Machine-learning estimates

formula & symmetry & system & theory & remark & result \\
\hline
single-layer GeS in contact with Ca$_2$N & - & - & ML-r2SCAN+rVV10 & - & work of separation without relaxation 2.28 J/m² \\
ordered Cs$_{0.2}$K$_{0.8}$Cl & Immm & - & an ML model of an optimally tuned hybrid with spin-orbit coupling & - & predicted E$_{gap}$ 8.59 eV \\
amorphous SiO2/HfO2 with an oxide layer of 75% Tc and 25% Ge & - & - & ML-r²SCAN & a learned potential made the glass; this method failed a lab check; the HfO2 is largely crystalline & Vth change -0.160 V \\
vanadium ruthenium arsenide (V$_2$Ru$_3$As$_2$) & R3m & - & ML-r²SCAN & - & formation enthalpy -0.39 eV atom⁻¹ \\
Mg2Pt5Sb & Pbam & - & ML-r²SCAN & - & formation enthalpy -0.64 eV atom⁻¹ \\
WSi$_3$/amorphous Al$_2$O$_3$ & - & - & ML-r²SCAN & a learned potential made the glass & ideal work of separation with unrelaxed surfaces 1.31 J/m² \\
BiOF(001) [P4/nmm] on a Fe$_3$Al$_2$Si$_4$(010) [Cmcm] substrate & - & - & ML-r2SCAN+rVV10 & this method failed a lab check & interfacial work of separation 1.40 J/m² \\
amorphous Zr87La7Ti6 oxide & - & - & ML-r2SCAN+rVV10 & a learned potential made the glass & modulus of elasticity 134 GPa \\
Ge & I4/mmm & isolated Co solute atom & ML-r²SCAN & - & solution energy referenced to the solute's elemental chemical potential 0.96 eV \\
K3BAs2 & C2/c & Fe on As's site, in the growth that favours it most & ML-r2SCAN+rVV10 with HSE06 band edges & further charges may be stable & E$_{form}$ (E$_F$ at midgap) 2.55 eV \\
Ag & I4/mmm & isolated Os solute atom & ML-r²SCAN & - & solution energy referenced to the solute's elemental chemical potential 2.92 eV \\
Pd-Pt-In compound Pd$_3$PtIn & P$\bar{1}$ & (0 3 2) surface & ML-r²SCAN & - & work function φ 4.94 eV \\
Pd(111) on Al$_2$O$_3$(0001) (corundum structure) & - & - & ML-r2SCAN+rVV10 & this method failed a lab check & interfacial work of separation 1.30 J/m² \\
calcium tin telluride (CaSn$_2$Te$_3$) & Immm & - & ML-r2SCAN+rVV10 & - & shear modulus of elasticity 27.3 GPa \\
AlAsP (P content 18.75%)/InAs heterojunction on GaAs(001) & - & - & ML-HSE06 + spin-orbit coupling & this method failed a lab check & conduction band offset (InAs relative to AlAs$_{0.8125}$P$_{0.1875}$) -0.66 eV \\
MoV$_5$ZrC$_3$Se$_2$ & R3 & - & ML-r²SCAN & - & incompressibility 194 GPa \\